ML-r2SCAN+rVV10 predicts that monoclinic RhBa$_{5}$Ge (P2$_{1}$/m, no. 11) has a ħω_p,min of 0.96 eV.

ML-r2SCAN predicts that monoclinic Sn$_{2}$Fe$_{2}$Rh$_{3}$ (C2/m, no. 12) has a ħω_p,min of 3.62 eV.

ML-r2SCAN+rVV10 predicts that orthorhombic La$_{2}$GeN (Pnma, no. 62) has a ħω_p,min of 1.26 eV.

ML-r2SCAN predicts that tetragonal ZnAu$_{7}$ (I4/mmm, no. 139) has a ħω_p,min of 7.31 eV.

ML-r2SCAN+U predicts that MnCoRuO6 (P-31c) has a ħω_p,min of 0.99 eV.

ML-r2SCAN predicts that tetragonal CrAgGaZr$_{2}$ (P4/mmm, no. 123) has a ħω_p,min of 2.44 eV.

ML-r2SCAN predicts that rhombohedral Al$_{6}$Cu$_{7}$Rh (R$\bar{3}$m, no. 166) has a ħω_p,min of 5.59 eV.

ML-r2SCAN predicts that orthorhombic Ce$_{2}$ZrB$_{6}$Ru$_{6}$ (Fddd, no. 70) has a ħω_p,min of 1.60 eV.

ML-r2SCAN predicts that Hf2Zr7MnNi20 (P-4m2) has a ħω_p,min of 1.80 eV.

ML-r2SCAN+rVV10 predicts that orthorhombic Ag$_{2}$SbAsP$_{4}$ (I2$_{1}$2$_{1}$2$_{1}$, no. 24) has a ħω_p,min of 0.60 eV.

ML-r2SCAN gives Ti4NbIr4P4 (I4/m) a ħω_p,min of 2.39 eV.

ML-r2SCAN predicts that monoclinic Au$_{4}$IrMg (C2/m, no. 12) has a ħω_p,min of 4.35 eV.

ML-r2SCAN predicts that orthorhombic Nb$_{3}$GeB (Cmcm, no. 63) has a ħω_p,min of 2.64 eV.

ML-r2SCAN predicts that ZnRu2Ga3 (Cmcm) has a ħω_p,min of 3.47 eV.

ML-r2SCAN gives orthorhombic Ni$_{3}$Sb$_{2}$ (Ibam, no. 72) a ħω_p,min of 3.46 eV.

ML-r2SCAN predicts that orthorhombic Ga$_{2}$CrTa$_{3}$ (Imma, no. 74) has a ħω_p,min of 2.19 eV.

ML-r2SCAN gives orthorhombic IrMg$_{5}$Y (Cmcm, no. 63) a ħω_p,min of 3.06 eV.

ML-r2SCAN gives tetragonal AgIr$_{2}$Y$_{3}$ (P4/mmm, no. 123) a ħω_p,min of 4.36 eV.

ML-r2SCAN predicts that rhombohedral BiZn$_{2}$Se (R$\bar{3}$m, no. 166) has a ħω_p,min of 1.78 eV.

ML-r2SCAN predicts that hexagonal Ag$_{3}$Mg$_{2}$Ge (P6$_{3}$/mmc, no. 194) has a ħω_p,min of 4.34 eV.

ML-r2SCAN predicts that hexagonal Laves phase V$_{2}$Ta has a ħω_p,min of 2.19 eV.

ML-r2SCAN gives hexagonal Tl$_{2}$IrCa$_{6}$ (P$\bar{6}$2m, no. 189) a ħω_p,min of 1.95 eV.

ML-r2SCAN gives rhombohedral Rh$_{15}$Ag$_{2}$Mg$_{2}$ (R$\bar{3}$m, no. 166) a ħω_p,min of 3.65 eV.

ML-r2SCAN gives monoclinic ScRh$_{4}$N$_{4}$ (C2/m, no. 12) a ħω_p,min of 1.79 eV.

ML-r2SCAN gives SmIr2Ge2 (P4/nmm) a ħω_p,min of 2.17 eV.

ML-r2SCAN gives monoclinic Au$_{8}$Rh$_{2}$Zn$_{7}$Ti$_{14}$Sc$_{6}$La$_{7}$ (P2$_{1}$/m, no. 11) a ħω_p,min of 1.09 eV.

ML-r2SCAN predicts that tetragonal WPd$_{3}$Ir$_{2}$HoPr$_{2}$ (P4mm, no. 99) has a ħω_p,min of 2.65 eV.

ML-r2SCAN predicts that monoclinic Ho$_{2}$BeV$_{2}$AgB$_{3}$Rh (P2/m, no. 10) has a ħω_p,min of 1.50 eV.

ML-r2SCAN+rVV10 gives tetragonal Ta$_{7}$Sb$_{10}$ (P$\bar{4}$2m, no. 111) a ħω_p,min of 1.48 eV.

ML-r2SCAN predicts that tetragonal InIrRhNb (I$\bar{4}$m2, no. 119) has a ħω_p,min of 2.04 eV.

ML-r2SCAN predicts that monoclinic AuPt$_{6}$Pd$_{5}$Zr$_{8}$La$_{8}$ (P2$_{1}$/m, no. 11) has a ħω_p,min of 1.61 eV.

ML-r2SCAN predicts that CrFe2Ag5Pd2Pt2 (Pbam) has a ħω_p,min of 3.45 eV.